Within ML-RPBE, the (11-21) surface plane of ThNiPd [P-62m, hexagonal] is found to have a RPBE adsorption energy of H of -0.5 eV. tetragonal ZnP2(001) deposited on trigonal CaMg2N2(10-11), lattice match 2 was studied in ML-r²SCAN+rVV10 with HSE06 band edges, where its valence band offset (ZnP2 relative to CaMg2N2) equals 0.0 eV. Within ML-DD-RSH-CAM, interstitial H in AgIn5Se8 [P-42m] (remark: further charges may be stable) is found to have a donor level (0/+1) above Ev of 1.6 eV. Within ML-DFT (r2SCAN), amorphous Ge23Se20Te57 (remark: a learned potential made the glass) is found to have an ε(0) of 20. Nb2Mg3In [P63/mmc] was studied in ML-DFT (r2SCAN), where its heat of formation equals 0.0 eV atom⁻¹. Within ML-DFT (r2SCAN), Si3Hf on amorphous HfO2 (remark: a learned potential made the glass; this method failed a lab check) is found to have an effective work function of the metal on the dielectric of 3.8 eV. Within ML-DFT (r2SCAN), the (10-11) surface of Ba3CuNb2O9 [P-3m1] is found to have a surface energy γ of 1.0 J/m². The (100) surface of LaBiO [P4/nmm] was studied in ML-RPBE, where its RPBE adsorption energy of N equals 0.9 eV. KLiSc2F8 [P-1, triclinic] was studied in ML-hybrid DFT (HSE06), where its high-frequency relative permittivity equals 2.1. The (010) surface plane of Ag5BiO4 [P2_1/c, monoclinic] was studied in ML-DFT (r2SCAN), where its surface energy γ equals 0.5 J/m². Within ML-r²SCAN+rVV10 with HSE06 band edges, a trigonal NiTe2(0001) contact to hexagonal GdInO3(11-20) (remark: this method failed a lab check; 4f levels left out) is found to have an electron barrier height of 1.3 eV. Within ML-r²SCAN+U, the (210) surface plane of CsSrAsO3 [P2_13, cubic] is found to have an ionization potential of 4.0 eV.